Estimated by a model fitted to DFT

We ran ML-predicted HSE06 on K on Ga's site next to Na on Ga's site in wurtzite GaN [P63mc] and found that its binding energy (positive if they attract) (K_Ga(0) + Na_Ga(-2) → K_Ga–Na_Ga(-2)) is 0.8 eV.